Surrogate-model predictions

## zinc-blende CdTe, Ti on interstitial sites in the +4 charge state
ML-estimated r2SCAN results
diffusion barrier: 1.35 eV

## monoclinic HfO2, complex of interstitial hydrogen and an extra, interstitial hafnium atom
ML-HSE06 results
E_B (neutral): 3.31 eV

## antiferrodistortive SrTiO3, Zn at a site normally held by Sr directly beside substitutional K on the Sr site
ML-HSE06 results
stabilization energy of the pair in K_Sr(-1) + Zn_Sr(0) → K_Sr–Zn_Sr(-1): 0.02 eV

## cubic diamond (C), Ni_C-Mn_i complex
ML-estimated HSE06 results
binding energy (positive if they attract) (between neutral defects): 5.51 eV

## ZrO2, As substituting O and migrating via a O vacancy with charge -1, tetragonal
surrogate r2SCAN results
migration energy: 3.1 eV

## CaF2 in Fm-3m, S hopping via vacancies, fluorite-type, on F's site, paired with a vacancy of F, charge 0
ML-r2SCAN results
migration enthalpy: 1.55 eV

## hafnon (HfSiO4), 1NN complex of Al on the Hf sublattice with one Zr atom in place of a host Si atom
ML-HSE06 results
pair binding energy at total charge +1: 0.85 eV

## CuAu-I ordered InGaAs2 in P-4m2, complex of a N atom occupying an As site and Te substituting for As, an ordered alloy
surrogate HSE06 results
energy lowering upon pairing, N_As(0) + Te_As(+1) → N_As–Te_As(+1): 0.1 eV

## Hf0.5Zr0.5O2 in hafnia's polar orthorhombic form, with Hf and Zr in alternate (001) planes, K on Hf's site next to interstitial H
estimated HSE06 results
binding energy of the 0 complex: 0.6 eV

## wurtzite ZnO, interstitially diffusing Fe, q = +3
ML-estimated r2SCAN results
migration barrier: 0.9 eV

## In2O3 in Ia-3, I migration by the vacancy mechanism, bixbyite, on O's site, paired with a vacancy of O, charge +1
ML-predicted r2SCAN results
migration barrier: 2.97 eV

## hexagonal La2O3, Be on La's site next to Sc on La's site
surrogate HSE06 results
remark: shallow levels aren't counted
E(+2/+1) − E_VBM: 0.65 eV